Machine-learning estimates, not calculations

Pt(111) on N-ended Ti3AlN(001) (antiperovskite structure) by estimated r²SCAN+rVV10 (remark: this method has passed no lab check, and failed one on pairs that react) => interfacial cleavage energy 4.47 J/m2
Pnma NiSi(011) on P21/m PbTi3O7(001) by estimated r²SCAN+rVV10 (remark: this method failed a lab check: work of separation) => work of separation (WoS) 1.42 J/m2
AuSn$_{4}$(010) on top of niobium monoxide (100) by estimated r²SCAN+rVV10 => work of separation (WoS) 2.34 J/m2
gallium(010) bonded to titanium monosilicide (110) by estimated r²SCAN+rVV10 (remark: this method has passed no lab check, and failed one on pairs that react) => interfacial cleavage energy 2.08 J/m2
Fm-3m Co(110) on Pmc21 ScAlN2(110) [wurtzite (10-10)] by estimated r²SCAN+rVV10 (remark: this method failed a lab check: work of separation) => work of separation (WoS) 2.28 J/m2
zirconium monosulfide (001) on top of Sr$_{3}$Sn$_{2}$O$_{7}$(100) by estimated r²SCAN+rVV10 (remark: this method failed a lab check: work of separation) => work of separation (WoS) 0.63 J/m2
palladium(111) bonded to Hf-terminated strontium hafnate (010) by estimated r²SCAN+rVV10 (remark: this method failed a lab check: a work of adhesion's change between two substrates) => interfacial cleavage energy 1.47 J/m2
lanthanum tantalate (001) on top of gallium arsenide (110) by estimated r²SCAN+rVV10 => work of separation (WoS) 0.78 J/m2
titanium silicon carbide (0001) on top of bismuth(0001) by estimated r²SCAN+rVV10 => work of separation (WoS) 2.04 J/m2
CuAu(001) on top of Nb$_{3}$Au(100) by estimated r²SCAN+rVV10 => work of separation (WoS) 4.26 J/m2
Pd$_{2}$B(010) on top of copper zinc silicon sulfide (010) by estimated r²SCAN+rVV10 (remark: this method failed a lab check: work of separation) => work of separation (WoS) 1.05 J/m2
VRh$_{3}$(110) on top of distrontium silicide (100) by estimated r²SCAN+rVV10 (remark: this method failed a lab check: work of separation) => work of separation (WoS) 2.82 J/m2
P6/mmm ThNi2(0001) on Fm-3m Ni(111) by estimated r²SCAN+rVV10 => work of separation (WoS) 4.36 J/m2
Pd$_{5}$B$_{2}$(100) on top of copper(110) by estimated r²SCAN+rVV10 => work of separation (WoS) 2.91 J/m2
strontium(0001) on top of erbium(10$\bar{1}$1) by estimated r²SCAN+rVV10 => work of separation (WoS) 1.38 J/m2
CoSn(0001) on top of aluminum diboride (10$\bar{1}$1) by estimated r²SCAN+rVV10 => work of separation (WoS) 3.34 J/m2
lanthanum oxychloride (001) on top of SrCuAs(10$\bar{1}$0) by estimated r²SCAN+rVV10 => work of separation (WoS) 0.7 J/m2
Ru$_{2}$Si(010) on top of TaRuSb(110) by estimated r²SCAN+rVV10 (remark: this method failed a lab check: work of separation) => work of separation (WoS) 4.22 J/m2
Pt$_{3}$Ge(101) on top of nickel subsulfide (01$\bar{1}$2) by estimated r²SCAN+rVV10 => work of separation (WoS) 2.82 J/m2
sodium yttrium sulfide (0001) on top of MgAl$_{2}$Se$_{4}$(0001) by estimated r²SCAN+rVV10 => work of separation (WoS) 0.26 J/m2
SrPd$_{5}$(10$\bar{1}$0) on top of beryllium(0001) by estimated r²SCAN+rVV10 => work of separation (WoS) 3.64 J/m2
P-6m2 NbN(10-11) on I-42d AgGaS2(101) by estimated r²SCAN+rVV10 (remark: this method failed a lab check: work of separation) => work of separation (WoS) 2.38 J/m2
zirconium triselenide (001) on top of sodium lutetium sulfide (10$\bar{1}$4) by estimated r²SCAN+rVV10 => work of separation (WoS) 0.42 J/m2
C2/c ZrMo2O8(20-1) on P-3m1 MgBr2(0001) by estimated r²SCAN+rVV10 => work of separation (WoS) 0.18 J/m2
Ti$_{3}$AlC(100) on top of ruthenium aluminide (110) by estimated r²SCAN+rVV10 => work of separation (WoS) 4.27 J/m2
Pnma Pt2Ge3(100) on I4/mcm CoSn2(101) by estimated r²SCAN+rVV10 => work of separation (WoS) 2.16 J/m2
Ag$_{3}$Sn(001) on top of Ba$_{3}$W$_{2}$O$_{9}$(11$\bar{2}$0) by estimated r²SCAN+rVV10 (remark: this method failed a lab check: work of separation) => work of separation (WoS) 0.61 J/m2
P4/mmm TiAl(101) on I4/mcm TiSb2(101) by estimated r²SCAN+rVV10 => work of separation (WoS) 2.31 J/m2
Im-3m Ta(111) on I4/mmm Pt2Si(100) by estimated r²SCAN+rVV10 => work of separation (WoS) 4.57 J/m2
CuZn(110) bonded to C54-type titanium disilicide (010) by estimated r²SCAN+rVV10 (remark: this method has passed no lab check, and failed one on pairs that react) => interfacial cleavage energy 2.63 J/m2
Cr$_{3}$C(011) on top of LuRh$_{2}$(100) by estimated r²SCAN+rVV10 => work of separation (WoS) 4.27 J/m2
gold(001) bonded to calcium titanate (100) by estimated r²SCAN+rVV10 (remark: this method failed a lab check: a work of adhesion's change between two substrates) => interfacial cleavage energy 0.77 J/m2